According to ML-r2SCAN meta-GGA, Ag5SbO6 (C2/m) has an interband ε2 (1 eV) of 6.9. At the ML-r2SCAN meta-GGA level, ScAl2Ga4 (R-3m) shows a reflectance (633 nm) of 70.1 %. At the ML-r2SCAN meta-GGA level, Ti2ZnIr3Pt6 (P-43n) shows a states at Fermi level of 0.63 per eV per atom. According to ML-r2SCAN + spin-orbit coupling, Fe6Te2O17 (P21212) has a valence spin splitting of 0.01 meV.